Using LiGa0.5In0.5Te2? Its ML-estimated band gap is 1.76 eV.